# Surrogate-model predictions for possibly hypothetical materials (not simulated directly)

We ran an ML model of an optimally tuned hybrid with spin-orbit coupling on tetragonal Ag2 Ge1 La2 O10 Ti2 in I4/mmm and found that its predicted band gap is 3.6 eV.

We ran ML-HSE06 on Cs2KNbS4 in C2/m and found that its predicted band gap is 3.4 eV.

When Tb7FeI12 in R-3 is calculated with ML-HSE06 (remark: 4f levels left out), the predicted band gap is 0.5 eV.

We ran ML-HSE06 on orthorhombic La1 Pt10 Y1 in Pmmm and found that its predicted band gap is 0.0 eV.

When CaGd2TeO6 in R-3 is calculated with ML-HSE06, the predicted band gap is 3.3 eV.

We ran ML-HSE06 on trigonal Ac1 Co1 O6 Tc1 in P312 and found that its predicted band gap is 1.6 eV.

When monoclinic B1 H3 Na1 O10 P2 Pr1 in C2/c is calculated with ML-HSE06 (remark: 4f levels left out), the predicted band gap is 7.7 eV.

We ran ML-HSE06 on Gd7GePo8O28 in P1 and found that its predicted band gap is 1.2 eV.

When tetragonal Ag2 Ca1 F8 Zr1 in I-4 is calculated with ML-HSE06, the predicted band gap is 4.6 eV.

We ran ML-G0W0 with spin-orbit coupling on tetragonal As1 Ba1 Br1 Sr1 in P4/nmm and found that its predicted band gap is 2.2 eV.

When monoclinic Ba2 Ge1 Se5 Tl2 in P21 is calculated with ML-HSE06, the predicted band gap is 1.9 eV.

We ran ML-HSE06 on RbSc3Hf2N6 in P63/mmc and found that its predicted band gap is 1.8 eV.

When Ba3Mg2Cl10 in R-3m is calculated with ML-HSE06, the predicted band gap is 6.6 eV.

We ran ML-HSE06 on tetragonal Ba2 Co2 F2 Mn1 O6 in I4mm and found that its predicted band gap is 1.6 eV.

When triclinic Ga2 Ge1 O12 Sc2 Sr2 Zr1 in P-1 is calculated with ML-HSE06, the predicted band gap is 5.5 eV.

We ran an ML model of an optimally tuned hybrid on tetragonal Cl12 Fe2 Lu4 O3 in P42/n and found that its predicted band gap is 4.1 eV.